Surrogate-model predictions (not calculations).

Calculations on monolayer BiOCl on Ir(100) with ML-r2SCAN+rVV10 with HSE06 band edges (remark: this method failed a lab check) yield an electron barrier of -0.01 eV.

With ML-r2SCAN+U, we obtain for CsRb2MnBr5 (cesium rubidium manganese bromide) [I4/mcm, no. 140] a hole mass of 5.8 m_e.

With ML-r²SCAN, we obtain for the (01-12) surface of ZrTa2Al2C2 [R-3m] a work function of 3.79 eV.

Calculations on glassy W16Ta10.2O73.7 with ML-r2SCAN+rVV10 (remark: a learned potential made the glass) yield a formation energy of -2.51 eV/atom.